Machine-learning estimates, not calculations

NbGe₂(10-10)/Mg₂Sn(110) stack by ML-estimated r2SCAN+rVV10 (remark: this method failed a lab check: work of separation) -> work of separation (WoS) 1.74 J/m2
BaBr₂(100)/K₂PtCl₄(001) stack by ML-estimated r2SCAN+rVV10 -> work of separation (WoS) 0.14 J/m2
TiB₂(10-12)/SrAgP(10-10) stack by ML-estimated r2SCAN+rVV10 (remark: this method failed a lab check: work of separation) -> work of separation (WoS) 2.12 J/m2
Cr₅B₃(101)/Ba₃SnO(100) stack by ML-estimated r2SCAN+rVV10 -> work of separation (WoS) 2.32 J/m2